A fitted model's guesses for real and hypothetical materials:

Within ML-r²SCAN, tetragonal Ti$_{4}$Cu$_{4}$Pd$_{2}$Au$_{7}$ (P$\bar{4}$2m) is found to have a density of 13 g/cm³.
Within ML-r2SCAN+SOC, orthorhombic GaCoSe$_{3}$ (Pnma) is found to have a conduction spin splitting coefficient α of 0.000 eV Å.